## Hf6ZnAs2 [P-62m]
ML-DFT-r2SCAN results
absorption of a small sphere in water (700 to 1350 nm): 4.13 μm²/μm³

## monoclinic O2Cu7Ga3 [P2/m]
ML-DFT-r2SCAN results
absorption of a small sphere in water (700 to 1350 nm): 4.76 μm²/μm³

## Ag8Ga2Ti3 [C2/m]
ML-DFT-r2SCAN results
absorption of a small sphere in water (700 to 1350 nm): 4.74 μm²/μm³

## Ba2Zr6Co5IrAu [P21/m]
ML-DFT-r2SCAN results
absorption of a small sphere in water (700 to 1350 nm): 5.00 μm²/μm³

## rhombohedral Ba2Pt6SnB [R-3m]
ML-DFT-r2SCAN results
absorption of a small sphere in water (700 to 1350 nm): 5.27 μm²/μm³

## orthorhombic Sr3Mg9Si2Sn4 [Pmma]
ML-DFT-r2SCAN results
absorption of a small sphere in water (700 to 1350 nm): 2.14 μm²/μm³

## hexagonal Nd3W11B4 [P6/mmm]
ML-DFT-r2SCAN results
absorption of a small sphere in water (700 to 1350 nm): 3.86 μm²/μm³

## ScZrRuCu [F-43m]
ML-DFT-r2SCAN results
absorption of a small sphere in water (700 to 1350 nm): 6.51 μm²/μm³

## tetragonal ordered Nb2W2.5Mo0.5 [P4/mmm]
ML-DFT-r2SCAN results
absorption of a small sphere in water (700 to 1350 nm): 4.00 μm²/μm³

## tetragonal ZrPtAu [P-4m2]
ML-DFT-r2SCAN results
absorption of a small sphere in water (700 to 1350 nm): 5.86 μm²/μm³

## rhombohedral Sc8CAs3Se3 [R-3m]
ML-DFT-r2SCAN results
absorption of a small sphere in water (700 to 1350 nm): 13.6 μm²/μm³

## orthorhombic CaAl13Pd9Au6 [Fmmm]
ML-DFT-r2SCAN results
absorption of a small sphere in water (700 to 1350 nm): 4.20 μm²/μm³